Estimated by a model fitted to DFT

LaBO<sub>3</sub>(011)/Mg<sub>2</sub>GeO<sub>4</sub>(111) stack; surrogate r2SCAN+rVV10; work of separation W<sub>sep</sub>: 2.25 J m⁻²
Pm-3m NbRh3(100) on P63/mmc PtSn(10-10); surrogate r2SCAN+rVV10; work of separation W<sub>sep</sub>: 2.99 J m⁻²
MnTiO<sub>3</sub>(0001)/NdN(100) stack; surrogate r2SCAN+rVV10; work of separation W<sub>sep</sub>: 1.75 J m⁻²
tetragonal MoO<sub>2</sub>(001)/Lu<sub>2</sub>Ti<sub>2</sub>O<sub>7</sub>(100) stack; surrogate r2SCAN+rVV10 (remark: this method failed a lab check: work of separation); work of separation W<sub>sep</sub>: 1.88 J m⁻²